crystal	theory	interfacial energy γ [J/m2]
Hf5Ge3/Ga2AsP (001) Schottky junction	ML-r2SCAN	0.26